tetragonal SrPd2Pt (P-4m2), (112)-oriented surface by ML-r2SCAN => work function Φ 3.6 eV
Si0.09375Ge0.90625/Si0.46875Ge0.53125 on Ge(001) by ML-HSE06 with spin–orbit coupling (remark: this method failed a lab check) => conduction band offset ΔE_c (positive if lower in Si0.09375Ge0.90625) -0.3 eV
amorphous 60TiO2–25ZrO2–15MgO (mol%) by ML-r2SCAN with HSE06's shift (remark: a learned potential made the glass; this method failed a lab check) => estimated E_g (Tauc) 4.2 eV
amorphous 85B2O3–15Lu2O3 (mol%) by ML-r2SCAN (remark: a learned potential made the glass) => static dielectric constant 5.4
Ga0.25Al0.75As/In0.25Al0.5625Ga0.1875As0.75Sb0.25 heterostructure, coherently strained to (001)-oriented GaAs by ML-HSE06 with spin–orbit coupling (remark: this method failed a lab check) => valence band offset ΔE_v (positive if lower in In0.25Al0.5625Ga0.1875As0.75Sb0.25) -0.7 eV
hexagonal RbNaDy2O4 (P63/mmc), (10-10)-oriented surface by an ML model of the study of adsorption in HSE06 (starting from r2SCAN's structures) => HSE06 adsorption energy of NH3 -0.9 eV
Si0.59375Ge0.40625/Cd0.0625Mg0.9375S on Ge(001) by ML-HSE06 with spin–orbit coupling (remark: this method failed a lab check) => conduction band offset ΔE_c (positive if lower in Si0.59375Ge0.40625) 0.6 eV
Ru(0001) on Ta-ended Ta2B(001) (CuAl2 structure) by ML-r2SCAN+rVV10 (remark: this method failed a lab check) => work of interfacial separation per unit area 5.9 J/m²
Rb3Ac2UTe6 (C2/m), U on Rb's site by ML-DD-RSH-CAM (remark: further charges may be stable) => charge-state transition level (0/−1) referenced to the VBM 2.6 eV
orthorhombic MgZnSe2 (Pmn21), (010)-oriented surface by ML-r2SCAN+rVV10 => valence band maximum below the vacuum level 6.4 eV
SnTe(111) on a Cu(110) substrate, coincidence cell 2 by ML-r2SCAN+rVV10 (remark: this method failed a lab check) => interface separation energy 1.6 J/m²
Na2YPaTe4 (P-31m) by ML-r2SCAN+rVV10 => estimated E_gap 0.0 eV
triclinic C12H14I6N2 (P-1) by ML-r2SCAN+rVV10 => conduction-band effective mass 2.4 m_e
orthorhombic Rb2CuVTe4 (Fddd), (101)-oriented surface by ML-r2SCAN+rVV10 => E_surf 0.2 J/m²
V2RuC (P63/mmc), neutral C vacancy, C-rich by ML-r2SCAN => ΔE_f 2.0 eV
Ba2OTe(001) with a Pt5Se4(001) overlayer by ML-r2SCAN+rVV10 with HSE06 band edges (remark: this method failed a lab check) => Schottky barrier to the conduction band 1.5 eV